| Formula | Method | VBO (film relative to the substrate) [eV] |
|---|---|---|
| anti-K2NiF4-type Ca4Bi2O(001)/rhombohedral Sr2NI(11-20) junction, fit 2 | ML-r2SCAN+rVV10 with HSE06 band edges | 1.62 |